At the ML-r2SCAN level, monoclinic K2La3CoSbS8 (Cm, monoclinic) shows a polaronic binding energy of a hole of 106 meV.